Compound; Method; Remark; Schottky barrier Φn [eV]
SiGe(110) with a Pt3Ga overlayer; ML-r2SCAN with HSE06 band edges; this method failed a lab check; 0.84
InAlAs2(001) with a NbGa3 overlayer; ML-r2SCAN with HSE06 band edges; this method failed a lab check; 0.51
Si(001) with a VP overlayer; ML-r2SCAN with HSE06 band edges; this method failed a lab check; 0.54
AlGaN2(0001) with an YSe overlayer; ML-r2SCAN with HSE06 band edges; this method failed a lab check; 1.14
AlP(001) with a NbGa3 overlayer; ML-r2SCAN with HSE06 band edges; this method failed a lab check; 0.57
In2AsP(001) with an YIn overlayer; ML-r2SCAN with HSE06 band edges; this method failed a lab check; -0.35
LaGe on AlN(0001); ML-r2SCAN with HSE06 band edges; this method failed a lab check; 1.91
ZrB2 on 3C-SiC(110); ML-r2SCAN with HSE06 band edges; this method failed a lab check; 0.68
ZnTe(001) with a TiTe overlayer; ML-r2SCAN with HSE06 band edges; this method failed a lab check; 1.25
OsB2 on InP(001); ML-r2SCAN with HSE06 band edges; this method failed a lab check; 0.28
SiGe(001) with a Ga overlayer; ML-r2SCAN with HSE06 band edges; this method failed a lab check; 0.81
AlSb(001) with a Mo2N overlayer; ML-r2SCAN with HSE06 band edges; this method failed a lab check; 0.99